ML-r2SCAN, quasi-harmonic to first order predicts that Os₃O₅(OH) [No. 31] has a mean linear thermal expansion coefficient at 300 K from r2SCAN of 4.1 ppm/K.

ML-HSE06 predicts that AgMg₃GaS₅ [No. 1] has a predicted electronic band gap of 3.41 eV.

ML-HSE06 predicts that KSc4B4O2N [P-3m1] has a predicted electronic band gap of 0.00 eV.

ML-PBEsol predicts that Al₆Co₃Ni₅B₁₇ [No. 105] has a compression modulus of 223 GPa.